formula	symmetry	system	theory	remark	result
rhombohedral Pb3O2	R-3m	-	ML-PBEsol	-	phonon-limited resistivity at 300 K 46.2 μΩ cm
orthorhombic K3In(BO3)2	Pnnm	-	ML-HSE06	-	predicted band gap 4.44 eV
In0.6875Al0.3125As/Zn0.5Mg0.5Te on ZnTe(001)	-	-	ML-HSE06 + spin-orbit coupling	this method failed a lab check	electron barrier from the first layer into the second 1.30 eV
tetragonal DyPt2Si2	I4/mmm	-	ML-r2SCAN+rVV10, from the Fermi surface	-	mean plasma frequency 5.43 eV
KBeAs	P63/mmc	(11-24) surface	ML-r2SCAN+rVV10	-	surface energy 0.67 J/m2
β-Ga2O3/β-Al1.25Ga0.75O3 interface (substrate: β-In0.25Ga1.75O3(−201))	-	-	an ML model of a dielectric-dependent hybrid + spin-orbit coupling	this method failed a lab check	hole barrier from the first layer into the second 0.25 eV
tetragonal CaF2	I4_1/amd	Ca hopping between interstitial positions, ion charge: 2, path: the easiest	ML-r2SCAN on a learned potential's paths	-	migration barrier 1.05 eV
Sr2Li2SiB2O8	P21/c	-	ML-r2SCAN, averaged at 300 K, over all directions	-	mean hole mass 10.5 mₑ
NH4Al(BH4)4	Fddd	-	ML-r2SCAN+rVV10	-	mean electron effective mass 1.20 m_e
amorphous Al43As42Sc15 oxide	-	-	ML-r²SCAN	a learned potential made the glass	formation energy -2.70 eV/atom
NaCeMnSe3	Cmcm	-	ML-r2SCAN+rVV10	-	mean electron effective mass 8.6 m_e
tetragonal Pd2PtZn (110)	P4/mmm	-	ML-PBEsol	-	surface energy 1.78 J/m2